Estimates, from a fitted model

# ML-estimated volume per atom [Å³]; ML-estimated Young modulus [GPa]
Na₂K₂La₄Nb₂O₁₃ = 15.67 101
SrZrF₆ = 16.00 57
La₁₀Al₅I₄ = 32.0 58
Ta3C2 = 12.57 413
YH₄C₂SO₈ = 10.72 46.1
TlAsP₂S₆ = 23.8 25.9
EuAu₃Sn₃ = 23.0 67
Si2C = 12.48 310